Estimates, from a fitted model

# ML-estimated volume per atom [Å³]; ML-estimated microhardness [GPa]; ML-estimated linear thermal expansion coefficient [ppm/K]; ML-estimated Debye temperature [K]
Zr0.9802Sc0.0198S1.9901 (P42/nmc) 22.1 2.8 12 280
Ti2H3O2 (C2/c) 7.97 7.2 15 620
Li2VO3 8.87 6.2 18 620
Cs3N 43.8 0.68 36 86
EuSrY3 40.2 0.58 17 170
Sr0.1Zn0.9Se 23.4 1.6 10 260
LiVSe2O7 12.80 3.6 19 370
BaSbSe3 30.2 1.2 17 180
La3AsSe5I2 29.9 1.8 16 190
CoTeBr7 32.8 0.9 32 120
Ta3Sn2H4N3O7 12.28 5.5 9 320
CaFe3V3O12 11.72 9 7.4 540
Mn3Sb2 19.58 1.6 26 230
Mn2NiN2Cl 13.52 4.8 12 360
Sr2NdDyO6 15.64 5.7 11 380
RhBa2F7 15.47 2.6 21 260